Estimates, from a fitted model

# ML-estimated melting temperature [K]; ML-estimated heat of formation [eV/at.]; ML-estimated elastic modulus [GPa]
Ti0.85Mo0.15C0.91 is 3000, -0.89, 470
Rb3Gd2I9 is 910, -1.64, 17
Pr26In9Ir8 [P4/mbm] is 1200, -0.60, 65
Te0.08O0.92 is 310, 0.01, 24
LiCa9ReB6O22 is 1500, -2.99, 90
Zn3In6Ge2S16 is 1300, -0.76, 56
CeTc2 is 1600, -0.15, 90
YbRu is 1600, -0.29, 100
Ca2NBr is 1700, -1.65, 100
YbAgCo is 1000, -0.17, 77
BaGdNaSe3 is 1600, -2.03, 55
YRhGa is 1600, -0.86, 90
Sc2Si2Fe3 is 1700, -0.62, 200
RbTeO4 is 1000, -1.36, 68
As2Cu3 is 1000, -0.06, 80
Cs3PrBr6 [Fm-3m] is 1000, -2.16, 15
AgSbAs2Se6 is 720, -0.15, 34
Sb3Ag is 650, 0.02, 52
Rb2TbCl5 is 980, -2.49, 22
Ho26Si9Ru8 is 1600, -0.69, 110
Ba1.812H2.618Br0.8I0.2 is 1100, -1.19, 44
Cs3NdH6 is 840, -0.42, 24
Gd3Fe3WSe2S9 is 1400, -1.30, 77
Na3FeGe3S9 is 900, -0.79, 32
Ca2H3Cl is 1200, -1.16, 77
HfTi3Ag4Rh6 is 1600, -0.48, 200
Rb3LaInCl9 is 880, -2.18, 21
K2NaFeF6 is 1100, -2.93, 62
Ni7Sn2 is 1500, -0.21, 190
Ho26Ru8Sn9 is 1500, -0.67, 100
CuBrF is 700, -1.09, 33
CuRhSnO4 is 1600, -1.29, 140